orthorhombic ZnGeN₂(100)/trigonal Pd₃P₂S₈(0001) junction by ML-r²SCAN+rVV10 with HSE06 band edges => VBM of the film relative to the substrate 0.69 eV
rhombohedral RbDyS₂(101̄4)/monoclinic TiS₃(001) junction by ML-r²SCAN+rVV10 with HSE06 band edges (remark: 4f levels left out) => VBM of the film relative to the substrate 0.42 eV
I-43d Sc4C3(110) on P3121 AlPO4(0001) by ML-r²SCAN+rVV10 with HSE06 band edges => VBM of the film relative to the substrate 5.69 eV
cubic CdTe(110)/rhombohedral NaLuS₂(101̄4) junction by ML-r²SCAN+rVV10 with HSE06 band edges => VBM of the film relative to the substrate 0.87 eV
orthorhombic InSbS₃(001)/cubic PbF₂(111) junction by ML-r²SCAN+rVV10 with HSE06 band edges => VBM of the film relative to the substrate 1.27 eV
B1 KF(100)/cubic Si(111) junction by ML-r²SCAN+rVV10 with HSE06 band edges => VBM of the film relative to the substrate -5.09 eV
orthorhombic FeSi₂(010)/orthorhombic Si₂N₂O(010) junction by ML-r²SCAN+rVV10 with HSE06 band edges => VBM of the film relative to the substrate 2.38 eV
Fd-3m C(100) on Fm-3m CaO(100), fit 2 by ML-r²SCAN+rVV10 with HSE06 band edges => VBM of the film relative to the substrate -0.04 eV
monoclinic AlGa₃N₄(010) [wurtzite (11-20)]/cubic Si(111) junction, coincidence cell 2 by ML-r²SCAN+rVV10 with HSE06 band edges => VBM of the film relative to the substrate -2.05 eV
orthorhombic BiTaO₄(010)/rhombohedral LaAlO₃(101̄4) junction by ML-r²SCAN+rVV10 with HSE06 band edges => VBM of the film relative to the substrate 0.32 eV
cubic PbS(100)/cubic KMgF₃(100) junction by ML-r²SCAN+rVV10 with HSE06 band edges => VBM of the film relative to the substrate 4.90 eV
tetragonal XeIF₇(110)/t-ZrO₂(101) junction by ML-r²SCAN+rVV10 with HSE06 band edges => VBM of the film relative to the substrate -1.48 eV